Estimated by a model fitted to DFT

We ran ML-r2SCAN+rVV10 on P-3m1 Ti₂O(10-10) covered by Ccce AuSn₄(001) and found that its W_sep is 3.02 J m-2.
When Cmcm TlI(010) covered by Fd-3m ZrMo₂(110) is calculated with ML-r2SCAN+rVV10 (remark: this method failed a lab check: work of separation), the W_sep is 1.14 J m-2.
When Pm-3m KMgF₃(110) covered by Fm-3m NdS(100) is calculated with ML-r2SCAN+rVV10 (remark: this method failed a lab check: work of separation), the W_sep is 0.85 J m-2.
When I4/mcm W5Si3(100) on Cmmm Nb5B6(010) is calculated with ML-r2SCAN+rVV10, the W_sep is 3.28 J m-2.